Estimated by a model fitted to DFT

According to ML-estimated r²SCAN+rVV10, orthorhombic LaRhO3(110) with a B2 ThTe(111) overlayer (remark: this method failed a lab check: work of separation) has an ideal work of separation of 5.03 J m-2.

At the ML-estimated r²SCAN+rVV10 level, tetragonal BaTiO3(100) with a hexagonal NiSb(10-11) overlayer (remark: this method failed a lab check: work of separation) shows an ideal work of separation of 1.53 J m-2.

According to ML-estimated r²SCAN+rVV10, cubic BaTe(100) with a B1 NaI(100) overlayer has an ideal work of separation of 0.23 J m-2.

At the ML-estimated r²SCAN+rVV10 level, tetragonal LaOF(101) with a cubic GeTe(111) overlayer shows an ideal work of separation of 0.54 J m-2.